Learned estimates of DFT results for real and hypothetical materials:

ML-r2SCAN predicts that Cr3 Na1 Te3 (space group P6₃/m, No. 176) has a cohesive energy of 3.11 eV/atom.

ML-r2SCAN gives Sc6Co5Cu5Ge6Sb2 (space group P1) a cohesive energy of 4.50 eV/atom.

ML-r2SCAN gives O4 Pb2 Ti1 (space group I4/mmm, No. 139) a cohesive energy of 5.20 eV/atom.

ML-r2SCAN gives Lu2 Mo1 (space group I4/mmm, No. 139) a cohesive energy of 4.61 eV/atom.

ML-r2SCAN predicts that O5 Se2 Sr1 (space group Pbcn, No. 60) has a cohesive energy of 4.22 eV/atom.

ML-r2SCAN gives Ag2GaTe3 (space group Immm) a cohesive energy of 2.71 eV/atom.

ML-r2SCAN predicts that VPd9Sb2 (space group P4/mmm) has a cohesive energy of 4.24 eV/atom.

ML-r2SCAN predicts that Ga1 Hg1 Si1 (space group Pnma, No. 62) has a cohesive energy of 2.47 eV/atom.

ML-r2SCAN predicts that Au1 Fe3 Ir8 (space group P-62m, No. 189) has a cohesive energy of 6.25 eV/atom.

ML-r2SCAN predicts that Mo1 O6 Pb1 S1 (space group P-1, No. 2) has a cohesive energy of 4.83 eV/atom.

ML-r2SCAN gives AgZnAl10Te16 (space group P-4m2) a cohesive energy of 3.21 eV/atom.

ML-r2SCAN gives CuMnOS (space group P3m1) a cohesive energy of 4.26 eV/atom.

ML-r2SCAN predicts that Ta1 Zr4 (space group P-1, No. 2) has a cohesive energy of 6.04 eV/atom.

ML-r2SCAN+rVV10 gives Hf1 I1 N1 (space group Pmmn, No. 59) a cohesive energy of 6.00 eV/atom.

ML-r2SCAN predicts that Pd4SbNi5 (space group P4/mmm) has a cohesive energy of 4.25 eV/atom.

ML-r2SCAN+rVV10 gives Y6Sb3As2P (space group F-43m) a cohesive energy of 5.24 eV/atom.

ML-r2SCAN gives Ca1 Li1 P1 (space group P4/nmm, No. 129) a cohesive energy of 3.49 eV/atom.

ML-r2SCAN predicts that Ag1 Co4 Hf1 (space group F-43m, No. 216) has a cohesive energy of 4.77 eV/atom.

ML-r2SCAN+rVV10 predicts that Rb6Na3BrCl2O3 (space group P21/c) has a cohesive energy of 2.96 eV/atom.

ML-r2SCAN predicts that Fe1 Mo1 Ti1 Zr1 (space group P4mm, No. 99) has a cohesive energy of 5.25 eV/atom.

ML-r2SCAN+rVV10 gives C₁₃H₁₅NO₆ (space group P-1, No. 2) a cohesive energy of 4.88 eV/atom.

ML-r2SCAN predicts that Au6 Gd1 Mn3 Y2 (space group P-1, No. 2) has a cohesive energy of 4.19 eV/atom.

ML-r2SCAN gives Co2 F13 Sc2 Sn1 (space group C2/m, No. 12) a cohesive energy of 4.99 eV/atom.

ML-r2SCAN predicts that P3 Si2 Zn1 (space group Imm2, No. 44) has a cohesive energy of 3.76 eV/atom.

ML-r2SCAN gives Ag1 Al2 Ga3 (space group Cmcm, No. 63) a cohesive energy of 3.00 eV/atom.

ML-r2SCAN gives Br2 Ca1 N1 Sr1 (space group C2/m, No. 12) a cohesive energy of 4.11 eV/atom.

ML-r2SCAN+rVV10 predicts that CsRbAl2Ge2 (space group P3m1) has a cohesive energy of 3.09 eV/atom.

ML-r2SCAN gives Ir6 Ni1 O4 Pt4 Rh27 (space group P4/mmm, No. 123) a cohesive energy of 5.62 eV/atom.

ML-r2SCAN gives Ge2 La1 Mg2 (space group P4/mmm, No. 123) a cohesive energy of 3.66 eV/atom.

ML-r2SCAN gives Cu6 Zn6 Zr1 (space group Immm, No. 71) a cohesive energy of 3.07 eV/atom.

ML-r2SCAN gives Pd5 Si1 Zn2 (space group P6₂22, No. 180) a cohesive energy of 4.08 eV/atom.

ML-r2SCAN gives Nb1 O6 Pa1 Tl2 (space group Fm-3m, No. 225) a cohesive energy of 6.06 eV/atom.